Estimates for ideal, clean interfaces

| Formula | Functional | Remark | Work of interfacial separation [J/m^2] |
|---|---|---|---|
| rhombohedral CaSnF₆(112̄0)/cubic BaZrO₃(100) interface | ML-estimated r²SCAN+rVV10 | - | 0.8 |
| rhombohedral AlF₃(0001)/rhombohedral RbLuSe₂(101̄4) interface | ML-estimated r²SCAN+rVV10 | - | 0.5 |
| Pm-3m ScRh3(100) on P42/mmc PtS(101) | ML-estimated r²SCAN+rVV10 | this method failed a lab check: work of separation | 2.9 |
| hexagonal MoC(112̄0)/rhombohedral GaF₃(0001) interface | ML-estimated r²SCAN+rVV10 | this method failed a lab check: work of separation | 2.3 |
| orthorhombic SrSn(010)/orthorhombic BiTaO₄(110) interface | ML-estimated r²SCAN+rVV10 | this method failed a lab check: work of separation | 1.5 |
| hexagonal Zr(101̄1)/monoclinic AlNbO₄(110) interface | ML-estimated r²SCAN+rVV10 | this method failed a lab check: work of separation | 2.7 |
| orthorhombic YGe(111)/orthorhombic SrNbO₃(010) interface | ML-estimated r²SCAN+rVV10 | - | 1.8 |
| tetragonal Sr₂Nb₅O₉(001)/orthorhombic YGe₃(001) interface | ML-estimated r²SCAN+rVV10 | - | 1.3 |